# Surrogate-model predictions (not first-principles results)

With ML-r²SCAN, we obtain for Cu and Se on each other's sites in Cu4Se [P-421c] (charge: 0) an energy to exchange two nearby atoms of 1.74 eV.

With ML-r²SCAN+rVV10, we obtain for Ge and S on each other's sites in GeV2S4 [C2/m] (charge: 0) an energy to exchange two nearby atoms of 2.93 eV.

Calculations on As and Sc on each other's sites in ScAs3Se2S4 [P-1] (charge: 0) with ML-r²SCAN+rVV10 yield an energy to exchange two nearby atoms of 1.06 eV.

Calculations on Al and Ir on each other's sites in IrAl3 [P63/mmc] (charge: 0) with ML-r²SCAN yield an energy to exchange two nearby atoms of 1.76 eV.